Neural-network predictions for real and hypothetical materials (not calculations)

Crystal, Symmetry, Theory, Result
KHo(CO3)2, C2/c, ML-DFT (r2SCAN), electronic permittivity 2.68
triclinic AlCa3LiAs2S2, P-1, ML-DFT (r2SCAN), electronic permittivity by r2SCAN 6.35
BiB2S4, P4/nnc, ML-DFT (r2SCAN), electronic permittivity by r2SCAN 7.19
tetragonal AgGa3Cd2Al2Te4Se6, I-42m, ML-DFT (r2SCAN), electronic permittivity by r2SCAN 7.23
Cu7Sn9GeO27, P-1, ML-DFT (r2SCAN), electronic permittivity 4.74
triclinic Cs4B9Se9, P-1, ML-r²SCAN and r²SCAN+rVV10, electronic permittivity 3.72
orthorhombic Al2Ge2O7, Fmm2, ML-hybrid DFT (HSE06), electronic permittivity 2.93
cubic BiCoS, P2_13, ML-DFT (r2SCAN), electronic permittivity by r2SCAN 27.5
rhombohedral Al31AgO48, R3, ML-DFT (PBEsol), electronic permittivity 4.51
rhombohedral P8Au24Se21S3O8, R3m, ML-DFT (r2SCAN), electronic permittivity by r2SCAN 7.77
KAgScTaO5, P4/nmm, ML-r²SCAN and HSE06, electronic permittivity 3.61
AlSi2BiO7, I41md, ML-DFT (r2SCAN), electronic permittivity 3.63
triclinic (C2H6)(CH4)(HCl)2(PBrF2), P1, ML-DFT (r2SCAN), electronic permittivity by r2SCAN 2.38
trigonal BeMg2B6O12, P3m1, ML-r²SCANh, electronic permittivity 2.83
Sm3AgGeS7, P63, ML-hybrid DFT (HSE06), electronic permittivity 6.65
orthorhombic Co3OF5, Amm2, ML-r²SCAN+U and HSE06, electronic permittivity 3.06